Rough figures, taken from calculations and perturbed at random

Formula, Case, Theory, Binding energy of the complex formed via Si_Hf(0) + Sr_Hf(-2) → Si_Hf–Sr_Hf(-2) [eV]
ferroelectric orthorhombic HfO2, Si on Hf's site next to Sr on Hf's site, approximate HSE06, 0.65